Surrogate-model predictions (not simulated directly)

* AlxGa1−xAs (x = 0.3125)/InP heterostructure, strained to InP (001): ML-HSE06 with spin–orbit coupling (remark: this method failed a lab check) electron barrier from the first layer into the second -0.18 eV
* La7V6Se7(111) surface [P4/mmm]: ML-r²SCAN surface energy 0.86 J/m²
* Ag(111) on Si-ended La2SiO5(010) (X1 oxyorthosilicate structure): ML-r²SCAN+rVV10 (remark: this method failed a lab check) work of separation 0.64 J/m²
* LiAlO2(211) surface [P-43m]: ML-r²SCAN surface energy 1.71 J/m²
* ZnCuO2 [P21/m]: ML-r²SCAN formation energy -1.14 eV per atom
* In0.0625Al0.5Ga0.4375As/GaAs heterostructure, strained to Zn0.875Cd0.125Se (001): ML-HSE06 with spin–orbit coupling (remark: this method failed a lab check) hole barrier from the first layer into the second -0.30 eV
* amorphous Si55Al32Y13 oxynitride with 30% N: ML-r²SCAN (remark: a learned potential made the glass) formation energy -2.47 eV/atom
* BaNiPdGe2 [I-4m2]: ML-r²SCAN plasma frequency 4.57 eV
* MgO(100) grown on AuI(001), coincidence cell 2: ML-r²SCAN+rVV10 with HSE06 band edges valence offset (film less substrate) -1.22 eV
* LuBi3O4I4 [Amm2]: ML-r²SCAN+rVV10 electron effective mass 0.37 electron masses
* CsNa(NH2)2 [R-3m]: ML-r²SCAN hole mass 3.3 m_e
* Gd2ScInO6 [C2/m]: ML-r²SCAN (remark: without LO-TO splitting) highest zone-center phonon 648 cm⁻¹
* GaAg2Sn5F16 [C2]: ML-r²SCAN shear modulus 9.2 GPa
* Cd3I2Br4O18 [R3]: ML-r²SCAN electronic permittivity 3.51
* Sc6Cd2N [Pmm2]: ML-r²SCAN predicted band gap 0.00 eV
* YBiTeO6 [P-31c]: ML-HSE electronic permittivity 4.35
* Si/amorphous Ta0.7Y0.3O2.2 interface: ML-r²SCAN with hybrid band edges (remark: a learned potential made the glass; this method failed a lab check) electron barrier 0.90 eV
* Cu(111) on HfSi2(111) (C49 structure): ML-r²SCAN+rVV10 (remark: this method failed a lab check) work of separation 2.77 J/m²
* Mg3MoN4 [C2]: ML-r²SCAN formation energy -0.87 eV per atom
* film of CdO(100) on Cu3NbS4(100): ML-r²SCAN+rVV10 (remark: this method failed a lab check) work of separation 0.92 J/m²
* BaMg2Sb2 [P-3m1]: ML-HSE06 with spin-orbit coupling where it matters, averaged at 300 K, over all directions mean hole mass in HSE06 0.42 mₑ
* Co(0001) coating on HfO2(110) (polar orthorhombic hafnia type): ML-r²SCAN+rVV10 (remark: this method failed a lab check) work of separation 1.76 J/m²
* melt-quenched amorphous Ag14Ta7Te73Se6 (at.%): ML-r²SCAN+rVV10 (remark: a learned potential made the glass) formation energy 0.01 eV/atom
* Cs2KC6N9(10-1) surface [P-1], from the bulk band edges: ML-r²SCAN ionization energy 6.00 eV